Machine-learning estimates (not simulated directly):

formula  space group  method  incompressibility [GPa]
SrLa3O4  Pm-3m, no. 221  ML-r2SCAN+U  127